Properties predicted by machine learning for materials that may not exist

Compound; Space group; Functional; Result
GaYO₃; I-4m2, No. 119; ML-DFT-r2SCAN; ε_∞ (r2SCAN) 3.84
P₂W₂Au; P4/mbm, No. 127; ML-DFT-r2SCAN; estimated band gap 0.00 eV